formula  method  remark  electron barrier height [eV]
ML PtSe₂ supported on Cr(110)  ML-r²SCAN+rVV10 with HSE06 band edges  this method failed a lab check  1.24
ML antimonene supported on Pd(110)  ML-r²SCAN+rVV10 with HSE06 band edges  this method failed a lab check  1.03
ML PtS₂ supported on HfTe₂  ML-r²SCAN+rVV10 with HSE06 band edges  this method failed a lab check  0.68
ML arsenene supported on Pb(111)  ML-r²SCAN+rVV10 with HSE06 band edges  this method failed a lab check  0.59
ML WS₂ supported on NbC(100)  ML-r²SCAN+rVV10 with HSE06 band edges  this method failed a lab check  0.23
ML GaS supported on Td-WTe₂  ML-r²SCAN+rVV10 with HSE06 band edges  this method failed a lab check  1.09
monolayer Sb2Te3 on Cd(10-10)  ML-r²SCAN+rVV10 with HSE06 band edges  this method failed a lab check  -0.24
ML InSe supported on Ru(101̄0)  ML-r²SCAN+rVV10 with HSE06 band edges  this method failed a lab check  1.02